Estimated by a model fitted to DFT

At the surrogate r²SCAN+rVV10 level, an YPt<sub>3</sub>(111) [Pm-3m]/K<sub>2</sub>S(111) [Fm-3m] stack (remark: this method failed a lab check: work of separation) shows a work of separation (WoS) of 0.72 J/m2.
At the surrogate r²SCAN+rVV10 level, C2/m CoGe(110) on P-3m1 Ac2O3(0001) (remark: this method failed a lab check: work of separation) shows a work of separation (WoS) of 1.35 J/m2.
According to surrogate r²SCAN+rVV10, a LaBi(100) [Fm-3m]/MoP(0001) [P-6m2] stack has a work of separation (WoS) of 2.44 J/m2.
At the surrogate r²SCAN+rVV10 level, Rh(111) on Sr-ended SrZrO3(101) (orthorhombic perovskite structure) (remark: this method failed a lab check: a work of adhesion's change between two substrates) shows an interfacial cleavage energy of 1.16 J/m2.
At the surrogate r²SCAN+rVV10 level, a Mo<sub>2</sub>N(101) [I4<sub>1</sub>/amd]/BaAu<sub>2</sub>P<sub>4</sub>(001) [Fddd] stack (remark: this method failed a lab check: work of separation) shows a work of separation (WoS) of 3.69 J/m2.
According to surrogate r²SCAN+rVV10, Pm-3m TiTc(100) on I4/m Nb5Se4(110) has a work of separation (WoS) of 2.56 J/m2.
According to surrogate r²SCAN+rVV10, a Cr<sub>3</sub>Si(111) [Pm-3n]/Ti<sub>2</sub>C(111) [Fd-3m] stack has a work of separation (WoS) of 5.96 J/m2.
According to surrogate r²SCAN+rVV10, a TiAl(110) [P4/mmm]/Sn(100) [I4<sub>1</sub>/amd] stack has a work of separation (WoS) of 2.16 J/m2.
According to surrogate r²SCAN+rVV10, Immm K2PtS2(001) on P21/m Zn3Mo2O9(10-2) has a work of separation (WoS) of 0.6 J/m2.
At the surrogate r²SCAN+rVV10 level, a Cu<sub>2</sub>S(101) [P4<sub>3</sub>2<sub>1</sub>2]/Sb<sub>2</sub>AsS<sub>2</sub>(20-1) [C2/m] stack shows a work of separation (WoS) of 0.65 J/m2.
According to surrogate r²SCAN+rVV10, Im-3m Nb(110) on Fm-3m Al(111) has a work of separation (WoS) of 3.67 J/m2.
At the surrogate r²SCAN+rVV10 level, a TiC(100) [Fm-3m]/Ba<sub>2</sub>PCl(10-14) [R-3m] stack (remark: this method failed a lab check: work of separation) shows a work of separation (WoS) of 0.76 J/m2.
According to surrogate r²SCAN+rVV10, a ScS(100) [Fm-3m]/TaGe<sub>2</sub>(0001) [P6<sub>2</sub>22] stack has a work of separation (WoS) of 1.74 J/m2.
According to surrogate r²SCAN+rVV10, a ThOS(001) [P4/nmm]/CaZrO<sub>3</sub>(010) [Pnma] stack has a work of separation (WoS) of 0.98 J/m2.
At the surrogate r²SCAN+rVV10 level, a CdS(110) [F-43m]/K<sub>2</sub>S<sub>3</sub>(100) [Cmc2<sub>1</sub>] stack shows a work of separation (WoS) of 0.63 J/m2.
At the surrogate r²SCAN+rVV10 level, a Fe<sub>4</sub>N(100) [Pm-3m]/BaO(100) [Fm-3m] stack (remark: this method failed a lab check: work of separation) shows a work of separation (WoS) of 1.71 J/m2.